Machine-learning estimates, not calculations

Formula, Space group, System, Functional, Remark, Result
aluminum nitride (AlN), -, defect pair of Zr incorporated on the Al sublattice and a Fe interstitial defect, ML-estimated HSE06, shallow levels aren't counted, transition level above valence band (+2/+1) 2.54 eV
monoclinic HfO2, P21/c, Ca on Hf's site next to Fe on Hf's site, ML-HSE06, shallow levels aren't counted, transition level above valence band (-3/-4) 3.94 eV